Estimates, from a fitted model

For each compound: ML-estimated formation enthalpy [eV/atom]; ML-estimated average volume per atom [Å³]; ML-estimated tensile modulus [GPa]; ML-estimated thermal conductivity [W/mK]
Sr₅CoSn₃MoS₁₅ = -1.30 23.9 52 0.8
PbW₄SeBr₄O₁₈ = -1.44 16.77 47 1.2
Sb₃Ni = -0.17 23.1 100 21
Co₅B₆ = -0.30 7.84 360 19
Cu6Bi4S9 = -0.32 20.7 57 0.71
BRh = -0.43 9.87 290 40
PtPb0.6Ge0.4 = -0.40 19.39 100 20
TbGaFeCuO₅ = -2.28 11.67 160 3.9
V2Ga = -0.21 14.04 220 15
Hg₂P = 0.03 22.8 36 6.8
Dy₂WO₆ = -3.27 12.65 180 2.7
Ag₅Zr₂F₁₃ = -2.58 13.89 33 0.78
ScMg₂ (Fd3̄m) = -0.10 23.2 70 24
ferric iodide (FeI₃) = -0.30 35.6 20 1.1
TiO₄ = -1.90 12.72 67 4.1
Al2GeO5 = -2.93 10.66 240 8
Eu₂Sn = -0.77 34.6 49 1.2
FeAs₃F₁₈ = -2.25 13.93 19 1.7
Sc₀.₄Zr₀.₆F₃.₃ = -4.07 16.00 100 5.7
F₇NbSr = -3.61 13.56 65 1.4
trisilver phosphide (Ag₃P) = 0.03 17.45 71 26
Na5TaO5 = -2.28 14.02 79 2.3
Cr₃As = -0.25 12.91 200 6.4
Ba₂Al₄FeSe₉ = -1.38 26.8 46 0.9
CsIn₅S₈ = -0.89 24.5 53 1.3
SnC₂ = 0.66 12.42 290 100
FeCo₂Hg = 0.09 13.35 120 27
Cu₅Sb₂ = -0.04 15.36 100 46
AgYbF₄ = -3.19 13.47 77 1.7
K2TiBr6 = -1.70 31.2 19 0.61
Sr₃S₄ = -2.05 25.9 66 1.7
ErCd₃Sb₃ = -0.38 28.9 58 1.6